Zr6MnS2 (P-62m); ML-r2SCAN; room-temperature resistivity 98 micro-ohm cm
Pd4Rh2W3 (C2/m); ML-r2SCAN; room-temperature resistivity 38.6 micro-ohm cm
YRh4 (Imm2); ML-PBEsol with spin–orbit coupling; room-temperature resistivity 45.5 micro-ohm cm
Mg3Ti2Zn6Cu6 (I4/mmm); ML-r2SCAN; room-temperature resistivity 25.4 micro-ohm cm
CaCuZn4Al4Ge4 (P3m1); ML-r2SCAN; room-temperature resistivity 16.5 micro-ohm cm
FeAuSb (P4/nmm); ML-PBEsol; room-temperature resistivity 31.5 micro-ohm cm
CaRhPd (P2_13); ML-r2SCAN; room-temperature resistivity 30.8 micro-ohm cm
TiV14Cr (Cmmm); ML-PBEsol with spin–orbit coupling; room-temperature resistivity 48 micro-ohm cm
In8Sn3Te5AsS3 (P-3m1); ML-r2SCAN; room-temperature resistivity 104 micro-ohm cm
Sc2PdCu2 (I4/mmm); ML-r2SCAN; room-temperature resistivity 13.9 micro-ohm cm
Ta4V2Si5 (Ibam); ML-r2SCAN; room-temperature resistivity 84 micro-ohm cm
ordered HgAs1.5P0.5 (Cm); ML-PBEsol; room-temperature resistivity 54 micro-ohm cm